Gd(SeO₃)Cl (No. 62)
functional: ML-r2SCAN
predicted change in band gap per unit volumetric strain: -0.68 eV

α-NbO(PO₄)
functional: ML-r2SCAN+rVV10
predicted change in band gap per unit volumetric strain: -0.38 eV

LaGa₂ScS₆ (lanthanum gallium scandium sulfide) (No. 146)
functional: ML-r2SCAN+rVV10
predicted change in band gap per unit volumetric strain: -0.09 eV

K2Na2ZnSbAs (R-3m)
functional: ML-r2SCAN+rVV10
predicted change in band gap per unit volumetric strain: -2.14 eV

CaNi₃S₂O₇F₇ (No. 156)
functional: ML-r2SCAN+U+rVV10
predicted change in band gap per unit volumetric strain: 0.08 eV

KIP₂O₇ (No. 14)
functional: ML-r2SCAN+U
predicted change in band gap per unit volumetric strain: -0.08 eV

KNbAs₄O₁₃ (No. 14)
functional: ML-r2SCAN
predicted change in band gap per unit volumetric strain: -1.24 eV

ordered Zn₀.₇₅Cd₀.₂₅S (No. 215)
functional: ML-r2SCAN
predicted change in band gap per unit volumetric strain: -3.80 eV

AgCrO₄ (silver chromium oxide) (No. 5)
functional: ML-r2SCAN+U
predicted change in band gap per unit volumetric strain: 0.46 eV

Ba₃Y₄Sc₂Te₈Se₄ (No. 63)
functional: ML-r2SCAN
predicted change in band gap per unit volumetric strain: 2.51 eV

ordered Mg₀.₅Zn₀.₅S (No. 62)
functional: ML-r2SCAN
predicted change in band gap per unit volumetric strain: -3.56 eV

Sr3AcScS6 (Amm2)
functional: ML-r2SCAN+rVV10
predicted change in band gap per unit volumetric strain: 1.96 eV

Fr5I2Cl3F30 (R-3m)
functional: ML-r2SCAN
predicted change in band gap per unit volumetric strain: 0.66 eV

N16H12 (P21/c)
functional: ML-r2SCAN+rVV10
predicted change in band gap per unit volumetric strain: 0.26 eV

MgP7 (P21/c)
functional: ML-r2SCAN
predicted change in band gap per unit volumetric strain: 1.62 eV

Mg₂Zr₃O₈ (magnesium zirconium oxide) (No. 12)
functional: ML-r2SCAN
predicted change in band gap per unit volumetric strain: -0.01 eV

KSi₃P₃ (No. 55)
functional: ML-r2SCAN+rVV10
predicted change in band gap per unit volumetric strain: 1.90 eV

CaTi₂SnO₇ (calcium titanium tin oxide) (No. 71)
functional: ML-r2SCAN
predicted change in band gap per unit volumetric strain: -2.80 eV

ordered Sr₁.₅Ca₀.₅MnGeS₆ (No. 35)
functional: ML-r2SCAN+U
predicted change in band gap per unit volumetric strain: 0.40 eV

delta-Cd(IO₃)₂
functional: ML-r2SCAN+rVV10
predicted change in band gap per unit volumetric strain: 1.60 eV

CsNiPdSe₅ (cesium nickel palladium selenide) (No. 11)
functional: ML-r2SCAN
predicted change in band gap per unit volumetric strain: 1.09 eV

ZnCo₂F₆ (zinc cobalt fluoride) (No. 162)
functional: ML-r2SCAN+U
predicted change in band gap per unit volumetric strain: -1.81 eV

C₁₂H₈CoN₅P₂ (No. 2)
functional: ML-r2SCAN+rVV10
predicted change in band gap per unit volumetric strain: 0.15 eV

Ca₅GeP₂ (No. 62)
functional: ML-r2SCAN
predicted change in band gap per unit volumetric strain: 1.05 eV